These calculated values have been blurred a little, so none is exact.

Approximate DFT-r2SCAN dopant–vacancy binding energy (positive for a bound pair) for v_Ni-mediated Al_Ni diffusion in nickel: 0.06 eV.
The approximate DFT-r2SCAN data give the impurity energy in bulk germanium relative to bulk silicon for B substituting for Ge or Si at the Ge/Si(001) heterointerface (1.69 × 10¹⁴ atoms per square centimeter) as -0.46 eV.
The ΔG_seg at grain boundaries that approximate DFT-r2SCAN assigns to the As impurity in Co at T = 900 K is about -0.7 eV.
This section concerns N in place of Ge at the interface of GaAs on Ge(110) (1.46×10¹⁴ per cm²), whose energy change on moving the impurity from bulk germanium to the interface in approximate DFT-r2SCAN is -0.3 eV.
As for a Sn-on-Ga substitution neighboring a Be-on-Ga substitution in gallium mononitride, the relative energy of the most stable configuration found at 4.5 Å separation (q = 0, closest pair set to zero) with approximate DFT-r2SCAN comes out at about 0.30 eV.
For the unrelaxed work of adhesion of V3Tc on amorphous ZrO2 (remark: a learned potential made the glass), approximate DFT-r2SCAN yields about 3.68 J/m².
With approximate DFT-r2SCAN, the grain boundary segregation energy for the lowest-energy site for the W impurity in Cu at T = 400 K is -0.7 eV.
Note on H in an interstitial position neighboring a Ge-on-Al substitution in aluminium nitride: transition level ε(0/-2) measured from the VBM with approximate DFT-HSE06 is 4.5 eV.
The binding energy of the complex (positive means attraction) for Mn_Ga^{-1} + Sn_Ga^{+1} → (Mn_Ga–Sn_Ga)^{0} that approximate DFT-HSE06 assigns to a Sn-on-Ga substitution neighboring a Mn-on-Ga substitution in gallium mononitride is 0.12 eV.
Within the approximate DFT-r2SCAN approximation, the relative energy of the most stable configuration found at 4.61 Å separation (q = +1, closest pair set to zero) for Al on Ga's site next to Si on Ga's site in InGaZnO4 (P2/m, an ordered alloy) takes the value about 0.19 eV.
The diffusional activation energy that approximate DFT-r2SCAN assigns to v_Nb-mediated Ge_Nb diffusion in columbium is about 3.0 eV.
What does approximate DFT-r2SCAN give for the dopant–vacancy binding energy (positive for a bound pair) of v_Mo-mediated Re_Mo diffusion in molybdenum? 0.19 eV.
The value we adopt for the approximate r2SCAN+rVV10 with HSE06 band edges conduction band step from RbIO3 to K3OI of Pm-3m K3OI(110) on R3m RbIO3(11-20) is about 1.80 eV.
